amorphous As43Si6S51 by ML-r2SCAN+rVV10 (remark: a learned potential made the glass) → energy of formation -0.1 eV per atom
tetragonal Cs2RbCd2Cl7 (cesium rubidium cadmium chloride) (space group #139) by ML-r2SCAN+rVV10 → compression modulus 27 GPa
tetragonal LaIr4Si2 (lanthanum iridium silicide) (space group #136) by ML-DFT (r2SCAN) → intraband plasma frequency 3.3 eV
orthorhombic InBiH2S4 (space group #31) by ML-DFT (r2SCAN) → shear modulus G 11 GPa
orthorhombic SrRu2C2 (strontium ruthenium carbide) (space group #70) by ML-DFT (r2SCAN) → ΔHf -0.1 eV per atom
ScGa/a-SiO2 stack by ML-DFT (r2SCAN) (remark: a learned potential made the glass) → work of separation W_sep without relaxation 2.2 J m-2
CaBi2 on 6H-SiC(0001) by ML-r2SCAN with HSE06 band edges (remark: this method failed a lab check) → ΦBn 1.1 eV
trigonal intermetallic Ba7InAl4 (space group #164), (10-14) surface plane by ML-RPBE → H adsorption energy (RPBE) -0.5 eV
amorphous La82Fe18 oxide by ML-r2SCAN+rVV10 (remark: a learned potential made the glass) → density 6.1 g/cm^3
Zr3TlZnInPd4 (space group P21/m), (001) surface by ML-RPBE → H adsorption energy (RPBE) -0.1 eV
ZnIn2P2Te (space group P3m1) by ML-r2SCAN+rVV10 → predicted energy band gap 0.6 eV
interface between a-Ba0.9Al0.1O1.05 and GaN by ML-r2SCAN with hybrid band edges (remark: a learned potential made the glass; this method failed a lab check) → conduction band offset (Ba0.9Al0.1O1.05 relative to GaN) 0.9 eV
hexagonal MoTe2(0001) deposited on ZnSiN2(010) by ML-r2SCAN+rVV10 (remark: this method failed a lab check) → work per unit area to separate the interface into two free surfaces 0.4 J m-2
monoclinic AgAlSeS (space group #9) by ML-DFT (r2SCAN) → hole eff. mass 1.3 mₑ
P-4m2 CdZnTe2(100) [zincblende (110)] on Fm-3m Na2Se(111) by ML-r2SCAN+rVV10 with HSE06 band edges → valence band offset Ev(CdZnTe2) − Ev(Na2Se) 0.3 eV
monoclinic K4Ge12Pd3Rh (space group #9) by ML-DFT (r2SCAN) → ΔHf -0.2 eV per atom
rhombohedral PdPt3Ga4O14 (palladium platinum gallium oxide) (space group #166), neutral O vacancy defect (VO), O-rich limit by ML-DFT-PBEsol → E_form 2.1 eV
AlTi4N3(0001) deposited on GdScO3(110) by ML-r2SCAN+rVV10 (remark: this method failed a lab check) → work per unit area to separate the interface into two free surfaces 2.4 J m-2
rhombohedral CaRu3(SO4)6 (space group #146) by ML-DFT (r2SCAN) → compression modulus 57 GPa
MoPt2Si3 on a 6H-SiC(0001) substrate by ML-DFT (r2SCAN) → interface energy 1.4 J m-2
tetragonal AgGa2AsSe2 (space group #119), S replacing As (SAs) by ML-r2SCAN+rVV10 with HSE06 band edges (remark: further charges may be stable) → acceptor ionization energy (0/-) 1.1 eV
two-layer YSe3 by ML-r2SCAN+rVV10 (remark: this method failed a lab check) → energy per unit area required to separate the layers 0.37 J m-2
GdPdSc3 (space group I4mm) by ML-DFT-PBEsol → electrical resistivity at 300 K 94 μΩ cm
Ag2ZnSiS4 (space group Cm) by ML-r2SCAN+rVV10 (remark: without LO-TO splitting) → highest optical phonon frequency at Γ 538 cm⁻¹